## Zn4Te3Se [R3m]
ML-r2SCAN+rVV10 and r2SCAN results
electron Fröhlich parameter αe: 0.298

## ordered Hf0.5Zr0.5Cl4 [C2, No. 5]
ML-r²SCAN results
electron Fröhlich parameter αe: 5.9

## ordered Cs0.75Rb0.25CaSb [P2, No. 3]
ML-r2SCAN+rVV10 and r2SCAN results
electron Fröhlich parameter αe: 1.63

## Cd8Te3Se3S2 [P3m1]
ML-r2SCAN+rVV10 and r2SCAN results
electron Fröhlich parameter αe: 0.40

## YAgZnP2 [P3m1, No. 156]
ML-r²SCAN results
electron Fröhlich parameter αe: 0.48

## Li2Ra3V2O7Cl4 [C2/m]
ML-r²SCAN results
electron Fröhlich parameter αe: 13.5

## SrHf2CdP4O16 [P-1, No. 2]
ML-r²SCAN results
electron Fröhlich parameter αe: 3.66

## Sm2SiO4Se [Pbcm, No. 57]
ML-r²SCAN results
electron Fröhlich parameter αe: 3.11

## SrSi(PO4)2 [C2/m]
ML-r²SCAN results
electron Fröhlich parameter αe: 3.03

## Ca2LaPI2Cl2 [R-3m, No. 166]
ML-r2SCAN+rVV10 and r2SCAN results
electron Fröhlich parameter αe: 2.52

## Y2Zr2O5S2 [P212121]
ML-r²SCAN results
electron Fröhlich parameter αe: 2.40

## Li2PtSe2 [Pc]
ML-r²SCAN results
electron Fröhlich parameter αe: 0.96

## La2O2(TiN2) [P-3m1, No. 164]
ML-r²SCAN results
electron Fröhlich parameter αe: 1.69

## Na2Pb(NH2)6 [R-3]
ML-r²SCAN results
electron Fröhlich parameter αe: 2.39

## Rh4PbS8 [F-43m, No. 216]
ML-r²SCAN results
electron Fröhlich parameter αe: 0.122

## LiMg2AgAs2 [I-42d, No. 122]
ML-r2SCAN+rVV10 and r2SCAN results
electron Fröhlich parameter αe: 0.283